Learned estimates of DFT results for known or invented materials

YTbLi2Te4 (#8)
functional: ML-HSE06
remark: 4f levels left out
predicted E_gap: 1.43 eV

half-Heusler NiTmSb
functional: ML-HSE06+D3
remark: 4f levels left out
predicted E_gap: 0.43 eV

Pt7H8MnMo4O3 (#2)
functional: ML-HSE06
predicted E_gap: 0.00 eV

CdMn3Se4 (P-43m)
functional: ML-HSE06
predicted E_gap: 2.59 eV

Be27PoS26 (#160)
functional: ML-HSE06
predicted E_gap: 2.82 eV

TaVO5 (P4/nmm)
functional: an ML model of an optimally tuned hybrid with spin-orbit coupling
predicted E_gap: 3.82 eV

C14H14OSe (P-1)
functional: ML-HSE06
predicted E_gap: 3.56 eV

In4Ga8O23As2 (#150)
functional: ML-HSE06
predicted E_gap: 3.30 eV